Estimated by a model fitted to DFT

MoB₂(101̄4)/MnPS₃(001) stack | ML-predicted r²SCAN+rVV10 (remark: this method failed a lab check: work of separation) | interface separation energy: 0.85 J m-2
Cc Cu2GeS3(010) on Cmcm Ta3N5(001) | ML-predicted r²SCAN+rVV10 | interface separation energy: 1.55 J m-2
P4/mmm MnPt(110) on Pnma MoGe2(001) | ML-predicted r²SCAN+rVV10 | interface separation energy: 3.23 J m-2
Y₂Ti₂O₇(100)/MgTe₂(100) stack | ML-predicted r²SCAN+rVV10 | interface separation energy: 0.91 J m-2
Ni₂Ge(100)/GeAsSe(001) stack | ML-predicted r²SCAN+rVV10 (remark: this method failed a lab check: work of separation) | interface separation energy: 1.13 J m-2
LaGaO₃(001)/Sc₂Se₃(001) stack | ML-predicted r²SCAN+rVV10 | interface separation energy: 1.36 J m-2
RhTe(101̄1)/SrY₂O₄(100) stack | ML-predicted r²SCAN+rVV10 (remark: this method failed a lab check: work of separation) | interface separation energy: 0.7 J m-2
P-3m1 TiTe2(0001) on I-42d AgGaTe2(101) | ML-predicted r²SCAN+rVV10 (remark: this method failed a lab check: work of separation) | interface separation energy: 0.23 J m-2
Ti(101̄1)/ZrRh₃(110) stack | ML-predicted r²SCAN+rVV10 | interface separation energy: 5.7 J m-2
Pm-3m SrZrO3(110) on I4/mmm Th2N2Te(103) | ML-predicted r²SCAN+rVV10 | interface separation energy: 1.59 J m-2
Sn(110)/Au(100) stack | ML-predicted r²SCAN+rVV10 | interface separation energy: 2.03 J m-2
NdMg₂(111)/rhombohedral LaAlO₃(101̄4) stack | ML-predicted r²SCAN+rVV10 (remark: this method failed a lab check: work of separation) | interface separation energy: 1.72 J m-2